Properties predicted by machine learning for materials that may not exist

hexagonal InGaO3(0001) on a rhombohedral CaCN2(01-12) substrate was studied in ML-r²SCAN+rVV10 (remark: this method failed a lab check), where its work of separation W_sep equals 1.0 J/m^2.